{"formula": "triclinic Sr2Ca29Zn4Pd3", "sg": "No. 2", "xc": "ML-r2SCAN", "resistivity at 300 K [μΩ cm]": 45.0}
{"formula": "cubic HfSiTe", "sg": "No. 223", "xc": "ML-r2SCAN", "resistivity at 300 K [μΩ cm]": 17.6}
{"formula": "orthorhombic Ru2Sn", "sg": "No. 62", "xc": "ML-r2SCAN", "resistivity at 300 K [μΩ cm]": 46.1}
{"formula": "orthorhombic Ti3RhPd2", "sg": "No. 47", "xc": "ML-r2SCAN", "resistivity at 300 K [μΩ cm]": 34.1}
{"formula": "Pr2Cr3O8Al6", "sg": "R-3m", "xc": "ML-r2SCAN", "resistivity at 300 K [μΩ cm]": 65}
{"formula": "tetragonal HfSnBi2", "sg": "No. 129", "xc": "ML-r2SCAN", "resistivity at 300 K [μΩ cm]": 34.8}
{"formula": "Ag15In4Ga", "sg": "P4/mmm", "xc": "ML-r2SCAN", "resistivity at 300 K [μΩ cm]": 6.3}
{"formula": "orthorhombic TiMnB2", "sg": "No. 38", "xc": "ML-r2SCAN", "resistivity at 300 K [μΩ cm]": 26.0}
{"formula": "tetragonal Sc2Rh4Ir2C", "sg": "No. 139", "xc": "ML-r2SCAN", "resistivity at 300 K [μΩ cm]": 12.9}
{"formula": "orthorhombic SrNiHf2N4", "sg": "No. 63", "xc": "ML-r2SCAN", "resistivity at 300 K [μΩ cm]": 82}
{"formula": "trigonal Hf2Be2ZnNi7", "sg": "No. 164", "xc": "ML-PBEsol", "resistivity at 300 K [μΩ cm]": 24.9}
{"formula": "Ca3Ac6Cu8Si14Ni", "sg": "P-4m2", "xc": "ML-r2SCAN", "resistivity at 300 K [μΩ cm]": 35.8}